ML-r²SCAN predicts that Sr2Ru3O12 [I41/a] has a bulk modulus of 40.2 GPa.